Estimates for ideal, clean interfaces

Calculations on LuPd(110) on a Zr(10-11) substrate with ML-estimated r2SCAN+rVV10 yield a work of separation of 2.79 J/m².

With ML-estimated r2SCAN+rVV10, we obtain for Pm-3n Nb3Au(111) on Fm-3m Au(111) a work of separation of 3.47 J/m².

Calculations on Pm-3m TiTc(110) on C2/c ZnSiO3(110) with ML-estimated r2SCAN+rVV10 (remark: this method failed a lab check: work of separation) yield a work of separation of 2.05 J/m².

With ML-estimated r2SCAN+rVV10, we obtain for SrSiO3(10-1) on a SrZrN2(10-14) substrate a work of separation of 0.76 J/m².

Calculations on Ta2Ni(101) on a Ho2O2Se(01-11) substrate with ML-estimated r2SCAN+rVV10 (remark: this method failed a lab check: work of separation) yield a work of separation of 2.19 J/m².

With ML-estimated r2SCAN+rVV10, we obtain for PtTe2(0001) on a Cr(100) substrate a work of separation of 1.64 J/m².

With ML-estimated r2SCAN+rVV10, we obtain for ZrB2(11-20) on a CaF2(110) substrate (remark: this method failed a lab check: work of separation) a work of separation of 1.06 J/m².

With ML-estimated r2SCAN+rVV10, we obtain for P63/mmc Be(0001) on Pm-3m CsPbF3(100) (remark: this method failed a lab check: work of separation) a work of separation of 0.43 J/m².

With ML-estimated r2SCAN+rVV10, we obtain for CoF2(100) on a cubic ZnS(100) substrate a work of separation of 1.01 J/m².

With ML-estimated r2SCAN+rVV10, we obtain for Pb2O3(100) on an AlGaN2(100) [wurtzite (11-20)] substrate a work of separation of 1.3 J/m².

Calculations on SrTl(111) on a ThIr5(11-21) substrate with ML-estimated r2SCAN+rVV10 yield a work of separation of 2.59 J/m².

Calculations on SrTa2O6(001) on a GdScO3(100) substrate with ML-estimated r2SCAN+rVV10 yield a work of separation of 1.85 J/m².

Calculations on Fm-3m ZrB12(110) on Fm-3m TbTe(100) with ML-estimated r2SCAN+rVV10 yield a work of separation of 1.87 J/m².

Calculations on TiSi(110) on a Tc(10-11) substrate with ML-estimated r2SCAN+rVV10 yield a work of separation of 4.43 J/m².

With ML-estimated r2SCAN+rVV10, we obtain for P63/mmc PtSb(10-10) on Fm-3m TiC(100) a work of separation of 0.9 J/m².

With ML-estimated r2SCAN+rVV10, we obtain for Fm-3m Cu(111) on P-3m1 SiTe2(10-10) a work of separation of 1.36 J/m².